Surrogate-model predictions for real and hypothetical materials

| crystal | symmetry | system | method | remark | ionisation energy [eV] |
|---|---|---|---|---|---|
| Li2MgSnSe4 | Pmn21 | (010) slab | ML-DFT (r2SCAN) | - | 6.05 |
| Ac2MoO6 | P-3m1 | (10-11) slab | ML-DFT (r2SCAN) | - | 6.18 |
| CaPb(CO3)2 | P21/c | (100) slab | ML-DFT (r2SCAN) | - | 6.71 |
| potassium selenocyanate (KSeCN) | Pbcm | (112) slab | ML-DFT (r2SCAN) | - | 5.53 |
| BeSiO3 | I41/acd | (110) slab | ML-r²SCAN+rVV10 | - | 7.82 |
| Cu4H15C10S4N13 | R-3 | (0001) slab | ML-DFT (r2SCAN) | - | 5.09 |
| RbScMo2O8 | P-3m1 | (0001) slab | ML-r²SCAN+rVV10 | - | 6.77 |
| FrLaO2 | P4/nmm | (001) surface | ML-DFT (r2SCAN) | - | 2.77 |
| NaNbS3 | C2/m | (130) slab | ML-DFT (r2SCAN) | - | 6.03 |
| copper(II) selenate (CuSeO4) | Pnma | (010) slab | ML-r²SCAN+U+rVV10 | - | 8.34 |
| Nd3BiO6 | R-3 | (02-21) surface | ML-DFT (r2SCAN) | 4f levels left out | 3.95 |
| BiNdTe3 | R-3 | (0001) surface | ML-r²SCAN+rVV10 | 4f levels left out | 5.86 |
| Pr2O2(O2) | R-3 | (10-14) slab | ML-DFT (r2SCAN) | 4f levels left out | 4.94 |
| LuSbO4 | I41/a | (001) slab | ML-DFT (r2SCAN) | - | 7.64 |
| GeBrF | P212121 | (001) slab | ML-DFT (r2SCAN) | - | 6.84 |
| Mn(BrO3)2·H2O | P21/c | (011) slab | ML-DFT (r2SCAN) | - | 7.18 |
| TlSr2YBr8 | P2/m | (001) surface | ML-r²SCAN+rVV10 | - | 6.85 |
| calcium metatantalate (CaTa2O6) | Pmc21 | (010) slab | ML-DFT (r2SCAN) | - | 7.00 |
| magnesium chromite (MgCr2O4) | Imma | (110) slab | ML-r²SCAN+U | - | 4.79 |
| NdBe2AlN3H | Pmm2 | (111) slab | ML-DFT (r2SCAN) | 4f levels left out | 4.29 |
| C6H2Cl3NO2 | P-1 | (001) slab | ML-r²SCAN+rVV10 | - | 5.97 |
| Y2GeO4 | Pnma | (100) surface | ML-DFT (r2SCAN) | - | 5.20 |
| ZnMnSe2 | I-42d | (110) slab | ML-DFT (r2SCAN) | - | 5.98 |
| diindium pentatelluride (In2Te5) | C2/m | (11-2) slab | ML-r²SCAN+rVV10 | - | 5.22 |